* NbGaSb [P-62m]: ML-r2SCAN meta-GGA cohesive energy 4.12 eV/atom
* Ca2Ga4InLi3 [P-4m2]: ML-r2SCAN meta-GGA cohesive energy 2.65 eV/atom
* Ag4Al5Zr7 [Pnn2]: ML-r2SCAN meta-GGA cohesive energy 4.66 eV/atom
* SnCu3S4 [I-42m]: ML-r2SCAN meta-GGA cohesive energy 3.76 eV/atom
* AgTi4Ba12NO2 [Fm-3m]: ML-r2SCAN+rVV10 cohesive energy 3.61 eV/atom
* TaFeZr4 [P4/mmm]: ML-r2SCAN meta-GGA cohesive energy 5.87 eV/atom
* Cr3IO6F2 [Immm]: ML-r2SCAN+rVV10 cohesive energy 4.54 eV/atom
* Ba2SrOs3Co3B6 [Cmme]: ML-r2SCAN meta-GGA cohesive energy 5.72 eV/atom